Rough figures, taken from calculations and perturbed at random

Crystal, Space group, System, Theory, Result
diamond cubic Si, -, N at an interstitial site in the first coordination shell of Sn occupying one Si site, approximate HSE06, binding energy evaluated at mid-gap 0.58 eV
MgO, Fm-3m, Ti atom occupying a Mg site paired with a H atom at an interstitial site, approximate HSE06, reaction energy gain for Ti_Mg(0) + H_i(-1) → Ti_Mg–H_i(-1) 1.21 eV